# Estimates from a network trained on simulations for known or invented materials (not first-principles results)

Ce₃CsGeS₇ (P6₃), temp. 300 K | ML-DFT-r2SCAN | median free path (heat carriers) 34.9 nm